crystal	symmetry	method	predicted Eg (with SOC) [eV]
strontium niobium oxide (SrNb6O16)	Cm	ML-r²SCANh	3.42
ordered Mg0.2Cd0.8S	R3m	ML-GW (G0W0@r²SCAN)	2.75
K2BScSe4	P2/m	ML-HSE	1.95
Al2SeS	P63mc	ML-HSE	2.00
B4TeO5	I4	ML-r²SCAN	3.17
IrZr4N3	P63/mmc	ML-r²SCAN	0.00
MgGa2S4	I4/m	ML-HSE06+D3	3.56
Na4HI5	Cm	ML-HSE	3.85
TiSeS	P63mc	ML-HSE	0.16
CeBiS	Amm2	ML-HSE	0.06
Ca2ZrSbP	P21/m	ML-HSE	0.00
SrSn2As2	R-3m	ML-HSE	0.08
strontium gold silicide (Sr2Au6Si)	Fm-3m	ML-r²SCAN	0.00
C13H10O3S4	P-1	ML-HSE	1.77
P2S3	C2	ML-HSE	2.84
SrAcSc2Cr3AuS15	P-1	ML-r²SCAN+rVV10	0.94